Estimates, from a fitted model

Columns: ML-estimated elastic stiffness constant C12 [GPa]; ML-estimated compression modulus [GPa]; ML-estimated atomic volume [Å^3]; ML-estimated thermal conductivity [W/m·K]; ML-estimated modulus of elasticity [GPa]
MnTe0.9S0.1 | 32.2, 39.5, 25.8, 1.65, 50
Cd0.21Mg0.79O | 95, 151, 10.18, 8.6, 240
Nb0.05Zr0.95B1.97 | 54, 238, 10.21, 101, 513
Ti0.03Hf0.97C0.94 | 104, 243, 12.74, 32.6, 450
Co0.96N0.04 | 153, 186, 11.07, 55, 210
ordered Na0.5Cs0.5Cl | 10.6, 19.2, 30.5, 0.91, 25
Ti2Gd2Te7 | 24.2, 38.7, 28.3, 0.75, 57
Eu0.3Mg0.7S | 28.5, 61, 20.9, 2.39, 90
ErNaH4 | 20.7, 40.8, 11.46, 3.71, 70
Bi0.53Sb0.47 | 25.2, 36.7, 33.2, 10.8, 46
LiBrO3 | 19.1, 30.4, 13.27, 1.43, 48
Nb3.44Ge0.56 | 130, 180, 17.62, 10.6, 200
Al3Li3Ba9Sb9P | 20.7, 35.6, 33.1, 1.07, 51
YPt2B2N0.8Sn0.2 | 171, 213, 13.11, 11.3, 220
WVNb | 177, 238, 15.99, 50.0, 180
MgLu2SiGeO8 | 98, 151, 11.76, 3.11, 180
Na3Er3Sc2Te9 | 20.6, 32.3, 30.4, 0.96, 46
In3Sb7 | 29.6, 37.4, 29.7, 3.73, 52
Mo5GeO2 | 168, 242, 13.35, 11.8, 250
In2Ag3 | 60, 75, 19.62, 57, 64
Mo0.14W0.86N0.98 | 205, 390, 10.19, 24.6, 450
Cd0.89Ag0.11 | 48.6, 57, 20.8, 85, 40
TiTe12 | 11.3, 25.7, 32.3, 0.79, 40
Co2NdB2C | 128, 179, 11.29, 22.4, 200
NiMg | 70, 86, 14.40, 119, 100
Fe0.83Mn0.17 | 112, 140, 12.07, 33.0, 210
Ag0.95Au0.05 (#225) | 91, 107, 17.06, 324, 90
F2 | 3.57, 4.01, 15.15, 2.33, 9
FeBa2PO6 (#225) | 93, 131, 13.19, 3.84, 160
Mo2Li4RbF13 | 26.1, 38.7, 12.71, 2.00, 53
Ni2RbIBr4 | 13.9, 15.4, 29.7, 0.91, 20
Li2.76H0.24N | 33.5, 46.2, 10.12, 4.71, 90